1. Pb13Ni2Pd11Zr13 (#1): ML-DFT (r2SCAN) Young's modulus 122 GPa
2. MnTiCl6 (Fdd2): ML-r²SCAN+U Young's modulus 24.0 GPa